Estimates from a network trained on simulations for materials that may not exist:

Q: What does ML-r²SCAN give for tetragonal Y-Mn-Pt-Ga compound Y2MnPt3Ga4 (space group P-4m2)?
A: The plasma frequency is 3.49 eV.

Task: estimate the ML-r²SCAN result for orthorhombic Ca-Mg-Ag compound Ca6MgAg2 (space group Immm).
Answer: plasma frequency 2.89 eV

Task: estimate the ML-r²SCAN result for tetragonal Ti-Cu-Ga compound Ti2CuGa5 (space group P4/mmm).
Answer: plasma frequency 4.86 eV

Q: What does ML-r²SCAN give for cubic PtGeSb (space group P2_13)?
A: The plasma frequency is 3.76 eV.